Estimated by a model fitted to DFT

Al(111) (Fm-3m)/Ca4P2O(001) (I4/mmm) by ML-predicted r²SCAN+rVV10 (remark: this method failed a lab check: work of separation) → interface separation energy 1.09 J/m2
Pt2Si3(0001) (P6_3/mmc)/GeSe(100) (Pnma) by ML-predicted r²SCAN+rVV10 (remark: this method failed a lab check: work of separation) → interface separation energy 1.12 J/m2
Nb(110) (Im-3m)/Ag2O(100) (Pn-3m) by ML-predicted r²SCAN+rVV10 (remark: this method failed a lab check: work of separation) → interface separation energy 5.07 J/m2
Co(0001)/BaSO4(100) stack by ML-predicted r²SCAN+rVV10 (remark: this method failed a lab check: a work of adhesion's change between two substrates) → work of interfacial separation per unit area 0.52 J/m2